Estimated by a model fitted to DFT

P-AuBr(001) covered by rhombohedral CaCN2(01-12) was studied in estimated r2SCAN+rVV10, where its W_sep equals 0.26 J/m². cubic LaS(100) covered by cubic CoSi2(110) was studied in estimated r2SCAN+rVV10, where its W_sep equals 1.92 J/m². Within estimated r2SCAN+rVV10, tetragonal Ta2Si(101) covered by fcc Cu(100) is found to have a W_sep of 3.91 J/m². Within estimated r2SCAN+rVV10, P63/mmc Mg(0001) on F-43m GaAs(111)B (remark: this method failed a lab check: work of separation) is found to have a W_sep of 1.28 J/m².